ML estimates for possibly hypothetical materials.

* triclinic C12Br12BF2I3O (P-1): ML-r2SCAN+rVV10 CBM effective mass 3 m₀
* amorphous Si71B29 oxynitride with 6% N: ML-DFT-r2SCAN (remark: a learned potential made the glass) DC dielectric constant 3.8
* Pt3Hf on amorphous SiO2: ML-DFT-r2SCAN (remark: a learned potential made the glass; this method failed a lab check) metal gate effective work function 4.6 eV
* rhombohedral Zr3B2N2 (R3m): ML-DFT-PBEsol enthalpy of formation -1.5 eV atom⁻¹
* orthorhombic La2ZnO4 (Cmce): ML-DFT-r2SCAN hole effective mass 0.9 m₀
* monoclinic V2BiPS6 (P21): ML-r2SCAN+rVV10 predicted VBM–CBM gap 0.7 eV
* cubic MgSe2(100) grown on cubic LaCd(100): ML-r2SCAN+rVV10 (remark: this method failed a lab check) interface separation energy 3.4 J m⁻²
* rhombohedral AgYTeSe (R3m): ML-r2SCAN+rVV10 hole effective mass 0.5 m₀
* triclinic Li16Zn8In16Se39 (P1), neutral zinc vacancy, Zn-rich: ML-r2SCAN+rVV10 formation enthalpy 1.5 eV
* a-Te60Si28Ge12: ML-DFT-r2SCAN (remark: a learned potential made the glass) DC dielectric constant 13
* orthorhombic C2H10N2S4W (P212121), temperature: 300: ML-r2SCAN+rVV10 mean κ_lat at 300 K with no phonon–isotope scattering (r2SCAN phonon BTE) 1.3 W/m·K
* SrTiO3/Bi0.5La0.5ScO3, (001) orientation, at the in-plane lattice constant of SrTiO3: an ML model of a dielectric-dependent hybrid+SOC (remark: this method failed a lab check) conduction band offset of La0.5Bi0.5ScO3 with respect to SrTiO3 0.9 eV
* monoclinic SrZnUO5 (C2/c): ML-DFT-r2SCAN total (electronic + ionic) dielectric constant 14
* cubic ScPd3(111) grown on tetragonal Ga2Te5(100): ML-r2SCAN+rVV10 (remark: this method failed a lab check) interface separation energy 1.7 J m⁻²
* a-Ge0.78Ti0.22O2: ML-DFT-HSE06 (remark: a learned potential made the glass) predicted bandgap with tail states 4.7 eV
* CsLi3Ti2MnAg2F18 (P1): ML-r2SCAN+rVV10 hole effective mass 15 m₀
* orthorhombic K2Rb2Ba5Si5Sb2 (Pmmm): ML-DFT-r2SCAN predicted VBM–CBM gap 0.3 eV
* triclinic N14H12O4 (P-1): ML-r2SCAN+rVV10 hole effective mass 10 m₀
* monoclinic SrAlIn3Ga2Pt9 (Cm), (1 1 0) face: ML-DFT-r2SCAN γ_surf 1.2 J m⁻²
* RbPbTaS4 (P21/m): ML-r2SCAN+rVV10 predicted VBM–CBM gap 2.7 eV
* monoclinic Zr3AlN2S (P2/m), (1 0 -1) face: ML-DFT-r2SCAN γ_surf 1.1 J m⁻²
* In0.625Ga0.375As0.375P0.625/In0.3125Al0.6875As0.3125P0.6875, (110) orientation, at the in-plane lattice constant of InP: ML-HSE06+SOC (remark: this method failed a lab check) conduction band offset of In0.3125Al0.6875As0.3125P0.6875 with respect to In0.625Ga0.375As0.375P0.625 0.5 eV
* Ta(110) on C-ended W2C(110) (ζ-Fe2N structure): ML-r2SCAN+rVV10 (remark: this method failed a lab check) work of interfacial separation per unit area 4.7 J m⁻²
* NaF(110) (rock salt structure) with a Ni(001) overlayer: ML-r2SCAN+rVV10 (remark: this method failed a lab check) work of interfacial separation per unit area 0.8 J m⁻²